Neural-network predictions for known or invented materials (not calculations):

When Ge(111) contacted by Pd₅B₂ is calculated with ML-r2SCAN with HSE06 band edges (remark: this method failed a lab check), the n-type SBH is 0.66 eV. When InP(001) contacted by ZrNi₂Si₂ is calculated with ML-r2SCAN with HSE06 band edges (remark: this method failed a lab check), the n-type SBH is 0.40 eV. When diamond(111) contacted by RhGa is calculated with ML-r2SCAN with HSE06 band edges (remark: this method failed a lab check), the n-type SBH is 4.27 eV. We ran ML-r2SCAN with HSE06 band edges on β-Ga₂O₃(100) contacted by Nb₃In (remark: this method failed a lab check) and found that its n-type SBH is 0.34 eV. When CdTe(001) contacted by Ti₃AlC₂ is calculated with ML-r2SCAN with HSE06 band edges (remark: this method failed a lab check), the n-type SBH is 0.29 eV. When VCoSi on Si(110) is calculated with ML-r2SCAN with HSE06 band edges (remark: this method failed a lab check), the n-type SBH is 0.51 eV. We ran ML-r2SCAN with HSE06 band edges on GaAs(001) contacted by V₃Pt (remark: this method failed a lab check) and found that its n-type SBH is 0.71 eV. We ran ML-r2SCAN with HSE06 band edges on Si(001) contacted by ZrZn₂ (remark: this method failed a lab check) and found that its n-type SBH is 0.24 eV. When 4H-SiC(0001̄) contacted by Ti₃Ir is calculated with ML-r2SCAN with HSE06 band edges (remark: this method failed a lab check), the n-type SBH is 1.06 eV. When AlSb(110) contacted by MnB is calculated with ML-r2SCAN with HSE06 band edges (remark: this method failed a lab check), the n-type SBH is 0.79 eV. We ran ML-r2SCAN with HSE06 band edges on CuAl2 on CdTe(001) (remark: this method failed a lab check) and found that its n-type SBH is 0.23 eV. When Si(001) contacted by HfAl₃ is calculated with ML-r2SCAN with HSE06 band edges (remark: this method failed a lab check), the n-type SBH is 0.28 eV. When CdSe(101̄0) contacted by TiNi is calculated with ML-r2SCAN with HSE06 band edges (remark: this method failed a lab check), the n-type SBH is -0.22 eV. When Ti3Cu4 on Ge(111) is calculated with ML-r2SCAN with HSE06 band edges (remark: this method failed a lab check), the n-type SBH is 0.48 eV. We ran ML-r2SCAN with HSE06 band edges on AlN(101̄0) contacted by MgRh (remark: this method failed a lab check) and found that its n-type SBH is 2.99 eV. When β-Ga₂O₃(2̄01) contacted by ScNi is calculated with ML-r2SCAN with HSE06 band edges (remark: this method failed a lab check), the n-type SBH is -0.35 eV. When Ge(111) contacted by Ta₃B₄ is calculated with ML-r2SCAN with HSE06 band edges (remark: this method failed a lab check), the n-type SBH is 0.67 eV. We ran ML-r2SCAN with HSE06 band edges on GaN(101̄0) contacted by Y₅Si₃ (remark: this method failed a lab check) and found that its n-type SBH is 0.85 eV. We ran ML-r2SCAN with HSE06 band edges on Ge(001) contacted by ZrIr₂ (remark: this method failed a lab check) and found that its n-type SBH is 0.43 eV. When GaN(0001) contacted by HfGe is calculated with ML-r2SCAN with HSE06 band edges (remark: this method failed a lab check), the n-type SBH is 0.66 eV. When GaP(001) contacted by La₅Si₃ is calculated with ML-r2SCAN with HSE06 band edges (remark: this method failed a lab check), the n-type SBH is 0.90 eV. We ran ML-r2SCAN with HSE06 band edges on 6H-SiC(0001̄) contacted by Nb₃Ge (remark: this method failed a lab check) and found that its n-type SBH is 1.23 eV. We ran ML-r2SCAN with HSE06 band edges on CdSe(0001) contacted by PtZn (remark: this method failed a lab check) and found that its n-type SBH is -0.04 eV. When Cd₂SeTe(001) contacted by Ag₃Sn is calculated with ML-r2SCAN with HSE06 band edges (remark: this method failed a lab check), the n-type SBH is 0.06 eV. We ran ML-r2SCAN with HSE06 band edges on Si(110) contacted by Hf₅Si₃, with interfacial Ga (remark: this method failed a lab check) and found that its n-type SBH is 0.43 eV. When SiGe(001) contacted by HfRu is calculated with ML-r2SCAN with HSE06 band edges (remark: this method failed a lab check), the n-type SBH is 0.55 eV. We ran ML-r2SCAN with HSE06 band edges on LaCu2 on Si(110), with segregated Ir (remark: this method failed a lab check) and found that its n-type SBH is 0.52 eV. When Rh2P on ZnO(10-10) is calculated with ML-r2SCAN with HSE06 band edges (remark: this method failed a lab check), the n-type SBH is 0.07 eV. When 6H-SiC(0001) contacted by Cu₃Se₂ is calculated with ML-r2SCAN with HSE06 band edges (remark: this method failed a lab check), the n-type SBH is 0.78 eV. We ran ML-r2SCAN with HSE06 band edges on N-terminated diamond(001) contacted by Rh₃Se₈ (remark: this method failed a lab check) and found that its n-type SBH is 3.24 eV. We ran ML-r2SCAN with HSE06 band edges on YS on diamond(111) (remark: this method failed a lab check) and found that its n-type SBH is 4.24 eV. When AlN(101̄0) contacted by ScCu is calculated with ML-r2SCAN with HSE06 band edges (remark: this method failed a lab check), the n-type SBH is 2.48 eV.